Approximate values from a learned model for known or invented materials (not calculations).

crystal & symmetry & theory & high-frequency dielectric constant \\
\hline
BaCaMgAs$_2$ & Cmc2$_1$ & ML-HSE06 & 7.86 \\